Predictions of a model fitted to DFT for materials that may not exist.

Compound  Symmetry  System  Theory  Remark  Transition level above valence band (0/-1) [eV]
orthorhombic Mg6Al3Ge6As5P10  Cmcm  substitutional carbon impurity at the phosphorus site  ML-r2SCAN with HSE06 band edges  further charges may be stable  0.04
monoclinic BaV2O6  C2/m  substitutional molybdenum impurity at the vanadium site  ML-r2SCAN with HSE06 band edges  further charges may be stable  4.15
orthorhombic MnBe2Hg2Te4S2  Pmn2_1  antisite mercury on the tellurium sublattice  ML-r2SCAN+rVV10 with HSE06 band edges  further charges may be stable  0.57
hexagonal RaMnS3  P6_3/mmc  substitutional niobium impurity at the manganese site  ML-r2SCAN+rVV10 with HSE06 band edges  further charges may be stable  1.04
triclinic MgCdGeSe2S2  P-1  substitutional lithium impurity at the magnesium site  ML-DD-RSH-CAM  further charges may be stable  0.77
wurtzite-stannite Cu2HgSiS4  -  substitutional aluminum impurity at the silicon site  ML-r2SCAN with HSE06 band edges  further charges may be stable  0.08
SrZrSi2O7  C2  N on O's site  ML-DFT-HSE06  further charges may be stable  2.45
cubic ordered Ga0.25Al0.75As  P-43m  substitutional magnesium impurity at the aluminum site  ML-DFT-HSE06  further charges may be stable  0.06
trigonal LaCu3Se3  P-31m  substitutional magnesium impurity at the lanthanum site  ML-r2SCAN+rVV10 with HSE06 band edges  further charges may be stable  0.00
GaAl2P3  Cc  P on Al's site  ML-r2SCAN with HSE06 band edges  further charges may be stable  2.19
tetragonal Li8N2Se  I4_1md  antisite nitrogen on the selenium sublattice  ML-r2SCAN with HSE06 band edges  further charges may be stable  0.86
rhombohedral LuBi3O6  R-3  substitutional magnesium impurity at the lutetium site  ML-DFT-HSE06  further charges may be stable  0.33